Machine-learning estimates, not calculations

* indium arsenide (110) covered by molybdenum digermanide (001): ML-estimated r2SCAN+rVV10 (remark: this method failed a lab check: work of separation) W_sep 1.94 J/m^2
* sodium iodide (110) covered by ZrMo2(110): ML-estimated r2SCAN+rVV10 (remark: this method failed a lab check: work of separation) W_sep 0.89 J/m^2
* potassium cuprate(III) (010) covered by Ca4P2O(001): ML-estimated r2SCAN+rVV10 W_sep 0.93 J/m^2
* bcc tungsten(110) covered by TmIn3(111): ML-estimated r2SCAN+rVV10 W_sep 3.24 J/m^2
* sodium azide (01-12) covered by niobium-tin(100): ML-estimated r2SCAN+rVV10 (remark: this method failed a lab check: work of separation) W_sep 1.19 J/m^2
* bismuth ruthenate (111) covered by dysprosium dihydride (111): ML-estimated r2SCAN+rVV10 W_sep 3.38 J/m^2
* tantalum disilicide (0001) covered by ScPd3(111): ML-estimated r2SCAN+rVV10 W_sep 3.93 J/m^2
* sodium(110) covered by platinum monogermanide (101): ML-estimated r2SCAN+rVV10 W_sep 1.62 J/m^2
* phosphorus(010) covered by yttrium fluoride (111): ML-estimated r2SCAN+rVV10 W_sep 0.29 J/m^2
* Zr3Te(100) covered by tantalum nitride (10-10) (P-6m2): ML-estimated r2SCAN+rVV10 W_sep 2.55 J/m^2
* neodymium oxybromide (001) covered by bismuth oxyfluoride (001): ML-estimated r2SCAN+rVV10 W_sep 0.29 J/m^2
* C2/m TiO(20-1) on Fm-3m NdTe(100): ML-estimated r2SCAN+rVV10 W_sep 1.39 J/m^2
* strontium tungstate (001) covered by hexagonal gallium nitride (11-20): ML-estimated r2SCAN+rVV10 W_sep 1.5 J/m^2
* fcc cobalt(100) covered by niobium ditelluride (20-1): ML-estimated r2SCAN+rVV10 W_sep 1.48 J/m^2
* Fm-3m ScAs(100) on P63/mmc MoS2(0001): ML-estimated r2SCAN+rVV10 (remark: this method failed a lab check: work of separation) W_sep 0.38 J/m^2
* calcium cyanamide (01-12) covered by vanadium(110): ML-estimated r2SCAN+rVV10 (remark: this method failed a lab check: work of separation) W_sep 1.36 J/m^2
* Ca4P2O(001) covered by hexagonal cobalt(10-11): ML-estimated r2SCAN+rVV10 (remark: this method failed a lab check: work of separation) W_sep 1.77 J/m^2
* Fm-3m PtIn2(111) on P-3m1 ZrTe2(0001): ML-estimated r2SCAN+rVV10 W_sep 0.64 J/m^2
* Fm-3m Al(111) on Fddd TiSi2(010): ML-estimated r2SCAN+rVV10 W_sep 2.49 J/m^2
* calcium oxide (100) covered by FeNi3(100): ML-estimated r2SCAN+rVV10 (remark: this method failed a lab check: work of separation) W_sep 1.28 J/m^2
* neodymium oxytelluride (103) covered by Ta2Ni(110): ML-estimated r2SCAN+rVV10 (remark: this method failed a lab check: work of separation) W_sep 2.11 J/m^2
* AlGaAs2(001) [zincblende (100)] covered by Ir3Si4(100): ML-estimated r2SCAN+rVV10 (remark: this method failed a lab check: work of separation) W_sep 1.86 J/m^2
* scandium tantalate (010) covered by cesium oxide (0001): ML-estimated r2SCAN+rVV10 W_sep 0.4 J/m^2
* I4/mcm Mo2B(001) on Pnma SrNbO3(101): ML-estimated r2SCAN+rVV10 W_sep 4.42 J/m^2